# Learned estimates of DFT results for possibly hypothetical materials

With ML-r2SCAN meta-GGA, we obtain for CaIr<sub>2</sub>Zn<sub>5</sub> [Immm] a compression modulus of 83 GPa.
With ML-r2SCAN meta-GGA, we obtain for TbPd2AuB [Pma2] a compression modulus of 142 GPa.